Machine-learning estimates, not calculations

α-Al2O3, Ge on the Al site beside a Cl_O substitution by estimated HSE06 -> binding energy (positive if they attract) (Cl_O(+1) + Ge_Al(-2) → Cl_O–Ge_Al(-1)) 1.74 eV
m-HfO2, extra, interstitial O atom beside In substituting for Hf by ML-predicted HSE06 -> complex binding energy, In_Hf(-1) + O_i(-2) → In_Hf–O_i(-3) -0.25 eV